Compound	Symmetry	Method	Remark	Result
Li<sub>6</sub>MnV<sub>2</sub>O<sub>6</sub>	P-3m1	ML-r²SCAN	without LO-TO splitting	maximum zone-center phonon frequency (no LO-TO splitting) 642 1/cm
amorphous Si34In31Zn21W14 oxide	-	ML-r2SCAN with HSE06's shift	a learned potential made the glass; this method failed a lab check	estimated optical band gap (Tauc) 4.06 eV